Values estimated by a neural network for materials that may not exist:

magnesium germanium hafnium yttrium oxynitride glass (Mg₀.₄₁Ge₀.₃₅Hf₀.₁₈Y₀.₀₆O₀.₆₈₅N₀.₅₈₃); ML-r2SCAN+rVV10 (remark: a learned potential made the glass); Young's modulus 129 GPa
Hf₃Ni₃CBrO₁₅ (P1, #1); ML-rev-vdW-DF2; formation energy from the elements -1.9 eV/atom
monolayer WSSe (S side down) on Cu(111); ML-r2SCAN+rVV10; rigid work of separation 0.8 J/m^2
TaN(11-20) [P-62m]/IrF₃(10-14) junction; ML-r2SCAN+rVV10 (remark: this method failed a lab check); W_sep 2.2 J/m^2
Mo3Ta on amorphous Al2O3 with 4.5 O/nm² between them; ML-r²SCAN (remark: a learned potential made the glass; this method failed a lab check); effective metal work function 4.4 eV
amorphous Ge19Te55Se26; an ML model of a learned potential; dens. 5.0 g/cm3
amorphous SiO₂/HfO₂ with a mixed-oxide dipole layer (75% Ca, 25% Ta); ML-r²SCAN (remark: a learned potential made the glass; this method failed a lab check; the HfO2 is largely crystalline); Vt shift -0.70 V
amorphous In64Li29N7 oxide; ML-r²SCAN (remark: a learned potential made the glass); dielectric constant κ (static) 14
RbH(100)/ThSe(100) junction, coincidence cell 2; ML-r2SCAN+rVV10 (remark: this method failed a lab check); W_sep 0.5 J/m^2
Ta-terminated TaB₂(0001) covered by Y(0001); ML-r2SCAN+rVV10 (remark: this method failed a lab check); W_sep 3.5 J/m^2
Ta2PdTe4 (P-3); ML-HSE06; predicted band gap 0.0 eV
Sr5GaGePt2Pb3 (R-3m); ML-r²SCAN; plasma frequency 2.6 eV
Pnma LaInO3(001) on I-42m Cu2HgSiTe4(110); ML-r2SCAN+rVV10 (remark: this method failed a lab check); W_sep 0.8 J/m^2
BL LaBr₂; ML-r2SCAN+rVV10 (remark: this method failed a lab check); work of separation W_sep 0.20 J/m^2
C₁₃H₁₀CoO₂As (C2, #5); ML-r2SCAN+rVV10; mh* 15 m_0
MgIr2 on Si(001), with segregated Ga; ML-r2SCAN with HSE06 band edges (remark: this method failed a lab check); n-type Schottky barrier 0.6 eV